Q: What does ML-r2SCAN shifted to the HSE06 gap give for CaYAgSe2S in Cmcm?
A: The Δn (long-wavelength limit) is 0.043.